Machine-learning estimates, not calculations

| Compound | Method | Remark | Work of separation [J/m²] |
|---|---|---|---|
| Pnma CaZrO3(100) on F-43m TiCoSb(110) | ML-estimated r2SCAN+rVV10 | - | 2.2 |
| hexagonal Be(0001)/tetragonal Pt3Ge(101) junction | ML-estimated r2SCAN+rVV10 | - | 3.5 |
| rhombohedral Pt2Te3(0001)/tetragonal TiGa3(112) junction | ML-estimated r2SCAN+rVV10 | - | 0.9 |
| R-3c Ti2O3(0001) on R3m ZrCl2(0001) | ML-estimated r2SCAN+rVV10 | this method failed a lab check: work of separation | 0.5 |
| L10 NbIr(110)/orthorhombic YCuS2(100) junction | ML-estimated r2SCAN+rVV10 | this method failed a lab check: work of separation | 2 |
| Pd(001) on top of SrVO3(110) | ML-estimated r2SCAN+rVV10 | this method has passed no lab check, and failed one on pairs that react | 1.4 |
| Al(001) on B-ended Mo2B(001) (CuAl2 structure) | ML-estimated r2SCAN+rVV10 | this method has passed no lab check, and failed one on pairs that react | 3.4 |
| monoclinic Bi2In4S9(001)/pyrochlore La2Zr2O7(110) junction | ML-estimated r2SCAN+rVV10 | - | 0.7 |